Estimated by a model fitted to DFT

Crystal  Theory  Remark  Result
Tb$_2$O$_2$Te(102)/SrNb$_6$O$_{16}$(010)  surrogate r²SCAN+rVV10  -  work per unit area to separate the interface into two free surfaces 1.9 J/m2
Pm-3m HoMg(100) on P63/mmc MnAs(10-10)  surrogate r²SCAN+rVV10  -  work per unit area to separate the interface into two free surfaces 2.67 J/m2
I4/mmm VNi3(001) on Fm-3m K2PdCl6(111)  surrogate r²SCAN+rVV10  this method failed a lab check: work of separation  work per unit area to separate the interface into two free surfaces 1.94 J/m2
P63/mmc Pt2B(0001) on F-43m ScAuSn(110)  surrogate r²SCAN+rVV10  this method failed a lab check: work of separation  work per unit area to separate the interface into two free surfaces 3.31 J/m2
TbHg(111)/CaF$_2$(111)  surrogate r²SCAN+rVV10  this method failed a lab check: work of separation  work per unit area to separate the interface into two free surfaces 0.65 J/m2
SrNbO$_3$(100)/NiFe$_2$O$_4$(100) [spinel (110)]  surrogate r²SCAN+rVV10  this method failed a lab check: work of separation  work per unit area to separate the interface into two free surfaces 3.14 J/m2
Ba$_2$MgWO$_6$(100)/cubic CdS(100)  surrogate r²SCAN+rVV10  -  work per unit area to separate the interface into two free surfaces 1.14 J/m2
VN(100)/Hf$_5$Si$_3$(0001)  surrogate r²SCAN+rVV10  -  work per unit area to separate the interface into two free surfaces 2.32 J/m2
MnSb(10-11)/Ti(0001)  surrogate r²SCAN+rVV10  -  work per unit area to separate the interface into two free surfaces 3.47 J/m2
I4/mmm Pr2O2Te(103) on Fd-3m ZnGa2O4(110)  surrogate r²SCAN+rVV10  -  work per unit area to separate the interface into two free surfaces 1.33 J/m2
YbIn(111)/LaPd$_3$(111)  surrogate r²SCAN+rVV10  -  work per unit area to separate the interface into two free surfaces 2.42 J/m2
BaWO$_4$(112)/Bi$_2$O$_3$(10-1)  surrogate r²SCAN+rVV10  -  work per unit area to separate the interface into two free surfaces 0.45 J/m2
Rh(100)/SmRh(111)  surrogate r²SCAN+rVV10  -  work per unit area to separate the interface into two free surfaces 4.03 J/m2
YGe$_3$(010)/SrMoO$_4$(001)  surrogate r²SCAN+rVV10  this method failed a lab check: work of separation  work per unit area to separate the interface into two free surfaces 1.46 J/m2
Pb(111) on TaB(111) (CrB structure)  surrogate r²SCAN+rVV10  this method has passed no lab check, and failed one on pairs that react  reversible work per unit area to separate the interface into two free surfaces 1.92 J/m2
MoP$_2$(010)/Tm(0001)  surrogate r²SCAN+rVV10  -  work per unit area to separate the interface into two free surfaces 3.49 J/m2